strontium zirconium indium nitride SrZr6InN5 (Pm, No. 6) / ML-r2SCAN, quasi-harmonic to first order / mean linear thermal expansion coefficient at 300 K from r2SCAN 7.4 ppm/°C
Si22.4Sc13.1O64.5 glass / an ML model of a learned potential / density 2.69 g cm⁻³
In10.8Zn10Ga10Sn9.2O59.8 glass / ML-r2SCAN+rVV10 (remark: a learned potential made the glass) / energy of formation -1.79 eV atom⁻¹
ScMnRh6 (P4/mmm) / ML-DFT-r2SCAN / plasma frequency ωp 4.20 eV
hafnium nitride Hf3N4 (I-43d, No. 220), (110) facet / ML-DFT-r2SCAN / surface energy 2.32 J/m^2
I41/amd Zr9S2(101)/I4/mmm Ba3In2O6(001) stack / ML-r2SCAN+rVV10 with HSE06 band edges (remark: this method failed a lab check) / electron injection barrier -0.44 eV
rubidium molybdenum selenide RbMoSe2 (P21, No. 4) / ML-r2SCAN+rVV10 / bulk modulus 38.4 GPa
Te19Ti14.3O66.7 glass / ML-r2SCAN+rVV10 (remark: a learned potential made the glass) / elastic modulus (E) 61 GPa
NiSb3O6 (Cmc21, No. 36), (010) facet / ML-DFT-r2SCAN / VBM depth below vacuum 5.33 eV
MgNi3(CO3)4 (R32) / ML-r2SCAN+U / valence-band hole effective mass 4.7 m_0
scandium nickel selenide Sc2NiSe (Cmcm, No. 63) / ML-DFT-r2SCAN / plasma frequency ωp 2.99 eV
amorphous SiO2/HfO2 interface modified by an oxide layer of 50 at.% Ga and 50 at.% Pr on a cation basis / ML-DFT-r2SCAN (remark: a learned potential made the glass; this method failed a lab check; the HfO2 is largely crystalline) / gate threshold voltage shift -0.331 V